Estimated by a model fitted to DFT

## Sn(100) [I41/amd] with a Nb4O5(201) [P42/nmc] overlayer
ML-r²SCAN+rVV10 results
separation work: 1.32 J/m2

## Co2Si(100) [Pnma] with a MgCu2(110) [Fd-3m] overlayer
ML-r²SCAN+rVV10 results
separation work: 3.92 J/m2

## ZnGeO3(0001) [R-3] with a MoO2(10-1) [P21/c] overlayer
ML-r²SCAN+rVV10 results
remark: this method failed a lab check: work of separation
separation work: 0.61 J/m2

## P-6m2 WC(10-10) on P63/mmc V2GaC(0001)
ML-r²SCAN+rVV10 results
separation work: 6.37 J/m2

## Fm-3m CoSi2(110) on R-3m GeSb2Te4(0001)
ML-r²SCAN+rVV10 results
remark: this method failed a lab check: work of separation
separation work: 0.95 J/m2

## P63/mmc Sr(10-10) on Pnma K2SO4(001)
ML-r²SCAN+rVV10 results
remark: this method failed a lab check: work of separation
separation work: 0.47 J/m2

## Au(001) on CeO2(111) (fluorite structure)
ML-r²SCAN+rVV10 results
remark: this method failed a lab check: a work of adhesion's change between two substrates
ideal work of separation (W_sep): 0.82 J/m2

## V3Ge(100) [Pm-3n] with a PtTe2(0001) [P-3m1] overlayer
ML-r²SCAN+rVV10 results
separation work: 2.11 J/m2

## Si(110) [Fd-3m] with a Pt3Ge(101) [I4/mcm] overlayer
ML-r²SCAN+rVV10 results
remark: this method failed a lab check: work of separation
separation work: 3.25 J/m2

## GeO2(100) [P42/mnm] with a TaNi2(001) [I4/mmm] overlayer
ML-r²SCAN+rVV10 results
remark: this method failed a lab check: work of separation
separation work: 1.62 J/m2

## KH(100) [Fm-3m] with a Pt(100) [Fm-3m] overlayer
ML-r²SCAN+rVV10 results
remark: this method failed a lab check: work of separation
separation work: 1.82 J/m2

## Cmcm InBr(010) on Fm-3m CaF2(111)
ML-r²SCAN+rVV10 results
separation work: 0.26 J/m2

## HoS(100) [Fm-3m] with a HfB2(10-11) [P6/mmm] overlayer
ML-r²SCAN+rVV10 results
separation work: 1.75 J/m2

## ZrB2(10-11) [P6/mmm] with a Mg(10-11) [P63/mmc] overlayer
ML-r²SCAN+rVV10 results
separation work: 2.18 J/m2

## TaB2(0001) [P6/mmm] with a Pd7Se2(100) [P21/c] overlayer
ML-r²SCAN+rVV10 results
separation work: 4.25 J/m2

## LaAlO3(11-20) [R-3c] with a MgSc2S4(110) [Fd-3m] overlayer
ML-r²SCAN+rVV10 results
separation work: 1.51 J/m2

## Rb2TeCl6(100) [Fm-3m] with an AgYTe2(100) [P-421m] overlayer
ML-r²SCAN+rVV10 results
separation work: 0.43 J/m2

## AgScSe2(10-12) [P-3m1] with a Cu2CdGeS4(010) [Pmn21] overlayer
ML-r²SCAN+rVV10 results
separation work: 0.47 J/m2

## Ac(111) [Fm-3m] with a Ti2Se(110) [Pnnm] overlayer
ML-r²SCAN+rVV10 results
separation work: 2.15 J/m2

## HfSe3(001) [P21/m] with a Pt5Se4(001) [P21/c] overlayer
ML-r²SCAN+rVV10 results
remark: this method failed a lab check: work of separation
separation work: 0.6 J/m2

## Ca2Ge(100) [Pnma] with a Ba2Nb5O9(001) [P4/mmm] overlayer
ML-r²SCAN+rVV10 results
remark: this method failed a lab check: work of separation
separation work: 1.84 J/m2

## La(111) [Fm-3m] with a HoRh(111) [Pm-3m] overlayer
ML-r²SCAN+rVV10 results
separation work: 2.84 J/m2

## CoB(210) [Pnma] with a LaZn(110) [Pm-3m] overlayer
ML-r²SCAN+rVV10 results
separation work: 3.2 J/m2

## NaCl(100) [Fm-3m] with a Ca3Ti2O7(100) [Cmc21] overlayer
ML-r²SCAN+rVV10 results
separation work: 0.97 J/m2